Q: What does ML-r2SCAN+rVV10 give for the aluminum telluride Al6Te7 (P21/m, monoclinic) (at 300 K)?
A: The median lifetime (heat carriers) is 11.8 ps.

Q: What does ML-r2SCAN meta-GGA give for NaUO2(AlO3) (P21/c, monoclinic) (at 300 K)?
A: The median lifetime (heat carriers) is 6.7 ps.

Task: estimate the ML-r2SCAN+rVV10 result for Al14CdTe15S7 (I4/mmm, tetragonal) (at 300 K).
Answer: median lifetime (heat carriers) 33.2 ps

Q: What does ML-r2SCAN+U give for Ba6NaAs2PO6 (C2/c) (at 300 K)?
A: The median lifetime (heat carriers) is 7.3 ps.

Q: What does ML-r2SCAN meta-GGA give for La3TiO4Cl5 (Pnma) (at 300 K)?
A: The median lifetime (heat carriers) is 4.7 ps.

Q: What does ML-r2SCAN+U give for Ti3Al8Zn3FeO20 (P2/m, monoclinic) (at 300 K)?
A: The median lifetime (heat carriers) is 13.8 ps.

Task: estimate the ML-r2SCAN+U result for RbMoO(PO4)Cl (P4/nmm, tetragonal) (at 300 K).
Answer: median lifetime (heat carriers) 1.62 ps

Q: What does ML-r2SCAN meta-GGA give for Cd4RuO6 (R-3c) (at 300 K)?
A: The median lifetime (heat carriers) is 9.4 ps.

Q: What does ML-r2SCAN+rVV10 give for the barium telluride Ba2Te3 (Cmc21, orthorhombic) (at 300 K)?
A: The median lifetime (heat carriers) is 4.4 ps.

Q: What does ML-r2SCAN meta-GGA give for the holmium tin fluoride HoSnF7 (P21/c, monoclinic) (at 300 K)?
A: The median lifetime (heat carriers) is 8.5 ps.

Task: estimate the ML-r2SCAN meta-GGA result for barium orthoplumbate (I4/mmm, tetragonal) (at 300 K).
Answer: median lifetime (heat carriers) 5.7 ps

Q: What does ML-r2SCAN+rVV10 give for Rb2SI6 (P-43m) (at 300 K)?
A: The median lifetime (heat carriers) is 2.95 ps.

Q: What does ML-r2SCAN meta-GGA give for Rb2Ac6C2Se3O10 (P-1, triclinic) (at 300 K)?
A: The median lifetime (heat carriers) is 6.6 ps.

Q: What does ML-r2SCAN+rVV10 give for AgCuZnSnSe4 (I-4) (at 300 K)?
A: The median lifetime (heat carriers) is 30.7 ps.

Task: estimate the ML-r2SCAN meta-GGA result for Zn3In2Te6 (R3) (at 300 K).
Answer: median lifetime (heat carriers) 55 ps

Task: estimate the ML-r2SCAN meta-GGA result for Ba2BSbO6 (Fm-3m) (at 300 K).
Answer: median lifetime (heat carriers) 7.5 ps